Approximate values from a learned model (not first-principles results):

With ML-r2SCAN+rVV10 with HSE06 band edges, we obtain for the rhombohedral CsICl2(0001)/hexagonal GaN(0001)A interface a valence offset (film less substrate) of 0.9 eV.
With ML-r2SCAN+rVV10 with HSE06 band edges, we obtain for P-43m Cu3TaS4(110) on F-43m AlAs(110) a valence offset (film less substrate) of -0.5 eV.